Machine-learning estimates (not first-principles results)

We ran ML-r2SCAN on the Al impurity in Pd at T = 500 K and found that its free energy of grain boundary segregation is -0.2 eV.

When the Hf impurity in Ni at T = 700 K is calculated with ML-r2SCAN, the free energy of grain boundary segregation is -0.9 eV.

We ran ML-r2SCAN on the Tc impurity in Ni at T = 550 K and found that its free energy of grain boundary segregation is -0.2 eV.

We ran ML-r2SCAN on the Hf impurity in Ag at T = 700 K and found that its free energy of grain boundary segregation is -0.1 eV.

We ran ML-r2SCAN on Nb in Pt at 600 K and found that its free energy of grain boundary segregation is -0.1 eV.

When the Na impurity in Al at T = 700 K is calculated with ML-r2SCAN, the free energy of grain boundary segregation is -0.8 eV.

When the Zn impurity in Pt at T = 600 K is calculated with ML-r2SCAN, the free energy of grain boundary segregation is 0.0 eV.

We ran ML-r2SCAN on Se in Al at 700 K and found that its free energy of grain boundary segregation is -0.9 eV.

When the Tl impurity in Al at T = 800 K is calculated with ML-r2SCAN, the free energy of grain boundary segregation is -0.7 eV.

We ran ML-r2SCAN on the Sr impurity in Pt at T = 700 K and found that its free energy of grain boundary segregation is -1.5 eV.

We ran ML-r2SCAN on the Zr impurity in Al at T = 650 K and found that its free energy of grain boundary segregation is -0.4 eV.

We ran ML-r2SCAN on the Ti impurity in Cu at T = 500 K and found that its free energy of grain boundary segregation is -0.5 eV.